Surrogate-model predictions for known or invented materials (not calculations)

## orthorhombic aluminum monoxycarbide (Al₂CO) (Pna2₁, orthorhombic)
ML-DD-RSH-CAM with spin-orbit coupling results
estimated band gap: 4.4 eV

## Cs3NaH4 (I4/mmm)
ML-HSE06 hybrid DFT results
estimated band gap: 3.3 eV

## triclinic KNaPuAg₂Se₄ (P1, triclinic)
ML-HSE06 hybrid DFT results
estimated band gap: 0.6 eV

## cubic Y₆Sc₂SbP₈ (Fm3̄m, cubic)
ML-HSE06 hybrid DFT results
estimated band gap: 0.0 eV

## cubic Sc₄GeN₂S (Fd3̄m, cubic)
ML-HSE06 hybrid DFT results
estimated band gap: 0.0 eV

## tetragonal SrAu₂O₄ (I4₁/a, tetragonal)
ML-DD-r2SCANH with spin-orbit coupling results
estimated band gap: 3.6 eV

## triclinic SrCaLaYF₁₀ (P1̄, triclinic)
ML-HSE06 hybrid DFT results
estimated band gap: 9.4 eV

## tetragonal K₁₀Se₄S (I4/m, tetragonal)
ML-HSE06 hybrid DFT results
estimated band gap: 3.0 eV

## Sc2VBr6 (P-1)
ML-HSE06 hybrid DFT results
estimated band gap: 1.7 eV

## rhombohedral ZnBe₃Se₄ (R3, rhombohedral)
ML-GW (G0W0@r2SCAN) results
estimated band gap: 4.4 eV

## tetragonal Y₂Hf₂O₅Se₂ (I4/mmm, tetragonal)
ML-HSE06 hybrid DFT results
estimated band gap: 3.0 eV

## orthorhombic BaCe₂GeO₅ (Pnma, orthorhombic)
ML-HSE06 hybrid DFT results
estimated band gap: 2.4 eV

## tetragonal MgGaCrO₄ (P4₁22, tetragonal)
ML-HSE06 hybrid DFT results
estimated band gap: 4.9 eV

## rhombohedral Y₂SbSe (R3̄m, rhombohedral)
ML-HSE06 hybrid DFT results
estimated band gap: 0.0 eV

## tetragonal Li₂BaS₂ (I4/mmm, tetragonal)
ML-HSE06 hybrid DFT results
estimated band gap: 3.0 eV

## triclinic C₉H₁₁AtO₃ (P1̄, triclinic)
ML-HSE06 hybrid DFT results
estimated band gap: 3.8 eV

## triclinic potassium plumbite (K₂PbO₂) (P1̄, triclinic)
ML-HSE06 hybrid DFT results
estimated band gap: 2.8 eV

## triclinic neodymium pyrogermanate (Nd₂Ge₂O₇) (P1̄, triclinic)
ML-HSE06 hybrid DFT results
remark: 4f levels left out
estimated band gap: 5.4 eV

## Sr2RuTaO6 (C2/m)
ML-HSE06 hybrid DFT results
estimated band gap: 1.1 eV

## triclinic BaSnSb₂S₆ (P1̄, triclinic)
ML-QSGW results
estimated band gap: 2.6 eV

## NaInF4 (P21/c)
ML-HSE06 hybrid DFT results
estimated band gap: 6.6 eV

## Zn10F10V4O6 (Fdd2)
ML-HSE06 hybrid DFT results
estimated band gap: 0.1 eV

## Li6TaVSe8 (R3m)
ML-HSE06 hybrid DFT results
estimated band gap: 2.1 eV

## monoclinic AsSiTe₃ (P2/m, monoclinic)
ML-DD-RSH-CAM with spin-orbit coupling results
estimated band gap: 0.7 eV

## Sr7NdTa5O18 (I-4)
ML-HSE06 hybrid DFT results
remark: 4f levels left out
estimated band gap: 0.0 eV

## tetragonal RbBa₄Hf₄P₈F (I4/mmm, tetragonal)
ML-HSE06 hybrid DFT results
estimated band gap: 0.0 eV

## tetragonal YBi₂O₄F (P4/mmm, tetragonal)
ML-HSE06 hybrid DFT results
estimated band gap: 2.3 eV

## Si7H6AgNO2 (P21)
ML-HSE06 hybrid DFT results
estimated band gap: 2.7 eV

## LiSrLaAs2 (P63mc)
ML-G0W0 with spin-orbit coupling results
estimated band gap: 1.3 eV

## Ba2CrSbO6 (Fm-3m)
ML-HSE06 hybrid DFT results
estimated band gap: 2.8 eV

## triclinic Sc₁₆H₁₂N₄O₂₂Rb₂U (P1̄, triclinic)
ML-HSE06 hybrid DFT results
estimated band gap: 3.2 eV

## YCr3Ge5Bi3SbTe14 (Cm)
ML-HSE06 hybrid DFT results
estimated band gap: 0.1 eV